Rough figures, taken from calculations and perturbed at random.

If approximate hybrid DFT (HSE06) is used for the Sn-Nb pair (Sn_Hf–Nb_Hf) in m-hafnium(IV) oxide, the resulting pair binding energy (energy cost of separating the pair) for Nb_Hf (q = -1) + Sn_Hf (q = -2) ⇌ (Nb_Hf-Sn_Hf) (q = -3) is about -0.46 eV.
For Hf on Al's site next to a vacancy of O in alpha-Al2O3 (R-3c), we find the approximate DFT (r2SCAN) pair binding energy (energy cost of separating the pair) for Hf_Al (q = 0) + V_O (q = 0) ⇌ (Hf_Al-V_O) (q = 0) to be 1.54 eV.
For the pair binding energy (energy cost of separating the pair) for E_F at the CBM of the N-As pair (N_O–As_Si) in alpha-quartz silicon(IV) oxide (remark: the host may rearrange around As_Si–N_O(-2)), approximate hybrid DFT (HSE06) yields about -0.55 eV.
With approximate hybrid DFT (HSE06), the pair binding energy (energy cost of separating the pair) for Si_Hf (q = +1) + Si_Hf (q = +1) ⇌ (Si_Hf-Si_Hf) (q = +2) for the Si-Si pair (Si_Hf–Si_Hf) in polar orthorhombic hafnium(IV) oxide (No. 29) (remark: the host may rearrange around Si_Hf–Si_Hf(+2)) is about 1.1 eV.
Here the pair binding energy (energy cost of separating the pair) for Li_Al (q = +1) + Y_Al (q = +1) ⇌ (Li_Al-Y_Al) (q = +2) for Li on Al's site next to Y on Al's site in wurtzite AlN (P63mc) (remark: the host may rearrange around Li_Al–Y_Al(+2)) is given by approximate hybrid DFT (HSE06) as about 1.20 eV.
The approximate DFT (r2SCAN) prediction for the pair binding energy (energy cost of separating the pair) for Ca_Hf (q = 0) + Sr_Hf (q = -2) ⇌ (Ca_Hf-Sr_Hf) (q = -2) of the Sr-Ca pair (Sr_Hf–Ca_Hf) in monoclinic hafnium(IV) oxide (No. 14) (remark: the host may rearrange around Ca_Hf–Sr_Hf(-2); the host may rearrange around Ca_Hf(0)) is 1.37 eV.
As for the C-C pair (C_O–C_O) in α-quartz silicon(IV) oxide (remark: the host may rearrange around C_O–C_O(+2)), the pair binding energy (energy cost of separating the pair) for C_O (q = 0) + C_O (q = +2) ⇌ (C_O-C_O) (q = +2) with approximate hybrid DFT (HSE06) comes out at about 4.6 eV.
Approximate hybrid DFT (HSE06) puts the pair binding energy (energy cost of separating the pair) for E_F at the VBM for the N-N pair (N_Te–N_Te) in zinc telluride (ZnTe) (remark: the host may rearrange around N_Te–N_Te(+2)) at about 2.25 eV.
The approximate hybrid DFT (HSE06) number for the pair binding energy (energy cost of separating the pair) for E_F at the CBM of the H-Al pair (H_i–Al_Zn) in zincblende zinc monosulfide is 0.8 eV.
Within the approximate PBE0 approximation, the pair binding energy (energy cost of separating the pair) for F_O (q = +1) + W_In (q = +3) ⇌ (F_O-W_In) (q = +4) for F on O's site next to W on In's site in InGaZnO4 (P2/m, an ordered alloy) (remark: F_O–W_In(+4) may not be converged; W_In(+3) may not be converged) takes the value about -0.5 eV.
For a system consisting of the N-C pair (N_O–C_O) in beta-gallium sesquioxide (remark: C_O–N_O(+4) may not be converged; the host may rearrange around C_O–N_O(+4); C_O(+5) may not be converged), the approximate hybrid DFT (HSE06) pair binding energy (energy cost of separating the pair) for Fermi level at the host's own trapped hole's level is about -3.2 eV.
Property: pair binding energy (energy cost of separating the pair) for Mg_Al (q = -1) + N_O (q = +1) ⇌ (Mg_Al-N_O) (q = 0); system: the N-Mg pair (N_O–Mg_Al) in alpha-aluminum(III) oxide (No. 167); approximate DFT (r2SCAN) value: 0.79 eV.
The approximate hybrid DFT (HSE06) value of the pair binding energy (energy cost of separating the pair) for E_F at midgap for the Sr-C pair (Sr_Hf–C_O) in monoclinic hafnium zirconate (HfZrO4) (No. 7, ordered alloy phase) (remark: C_O–Sr_Hf(+4) may not be converged; the host may rearrange around C_O(+4)) is 1.84 eV.
Our approximate hybrid DFT (HSE06) estimate of the pair binding energy (energy cost of separating the pair) for E_F at midgap for the As-As pair (As_C–As_C) in cubic diamond (carbon) is -3.45 eV.
